Estimates, from a fitted model

ML-estimated lattice constant c [Å]:
R-3c Cd0.07Mg0.93CO3: 16.9
tetragonal LuPt₀.₂Zr₀.₈Sb (No. 139): 11.3
P63 Nd3Cd0.005Mg0.495SiS7: 5.7
tetragonal CaFe₂As₁.₇₇N₀.₂₃ (No. 139): 12.0